Estimates, from a fitted model

# ML-estimated thermal conductivity [W/(m K)]; ML-estimated Debye temperature Θ_D [K]; ML-estimated Young's modulus [gigapascals]; ML-estimated enthalpy of formation ΔH_f [eV atom⁻¹]; ML-estimated linear expansion coefficient [10⁻⁶/K]
SrSbS₃ 0.83 230 47.2 -1.14 16.2
ZnBiAlO4 2.39 380 124 -2.16 8.1
ZnBe₅Te₄S₂ 9.1 350 103 -0.68 8.0
MgLi₂Ge 3.43 460 81 -0.42 23.4
InBa₃P₃ 1.06 220 55 -1.09 13.7
Fe₅Sr₂RbP₅ 4.00 360 113 -0.75 15.2
NbCu₃Se₁.₃S₂.₇ 2.87 280 65 -0.67 11.4
MnMg₂K₃Sb₃ 2.07 210 35.7 -0.56 23.2
CaAsPbS₃F 0.78 220 47.4 -1.34 17.3
Si₀.₂Ge₀.₈C (F-43m, cubic) 153 760 365 0.07 3.7
Ni₂ZnAlOF₇ 2.76 500 134 -2.72 12.0
CeBa₄Rb₅Br₁₀Cl₆ 0.64 160 22.3 -2.42 26.8
Fe₁.₉₅Mg₀.₀₅SiO₄ 2.97 510 137 -2.22 8.4
ErCdGeP3 3.20 300 90 -0.61 7.6
LaBiSe2S 0.99 200 63 -1.34 14.3
Zr₃Cs₃I₄O₄ 1.04 160 43.1 -2.34 24.5
Cs₀.₆Ag₀.₄InSe₂ 0.469 150 29.1 -0.82 18.3
TlCaF₃ (Pm-3m, cubic) 1.42 270 64 -3.17 19.7
MoMg₉Sb₆As₂ 1.87 240 62 -0.42 13.0
Cd₁₂Te₉Mn₂O₅ 1.01 160 41.0 -0.80 8.1
MnNbTe₅ 3.44 160 42.2 -0.38 16.2
ErAgTeSe 0.76 190 60 -1.17 12.5
NbSe₁.₇₆S₀.₂₄ 3.36 230 71 -0.99 11.3
FeV₂MgO₇ 3.58 490 120 -2.39 6.3